Machine-learning estimates (not first-principles results)

crystal & space group & system & method & remark & (0/+1) CTL above the VBM [eV] \\
\hline
MoI2O6 & C2/c & O(i) defect & ML-DFT-HSE06 & further charges may be stable & 0.94 \\
Tl2SiS3 & P-1 & Pb(Tl) defect & ML-DFT-HSE06 & further charges may be stable & 2.37 \\
GaBaF5 & P2_12_12_1 & Cr(Ga) defect & ML-r2SCAN with HSE06 band edges & further charges may be stable & 3.04 \\
BiLaSr2O6 & C2/m & Vac(O) defect & ML-DD-RSH-CAM & further charges may be stable & 2.91 \\
WMg3N4 & Pmc2_1 & Ru(W) defect & ML-r2SCAN with HSE06 band edges & further charges may be stable & 1.67 \\
DyNaSe2 & R-3m & Ta(Dy) defect & ML-DD-RSH-CAM & further charges may be stable; 4f levels left out & 2.06 \\
Mg2As2O7 & P-3 & O(i) defect & ML-DFT-HSE06 & further charges may be stable & 1.49 \\
TaGaO4 & C2/m & O(i) defect & ML-r2SCAN with HSE06 band edges & further charges may be stable & 1.79 \\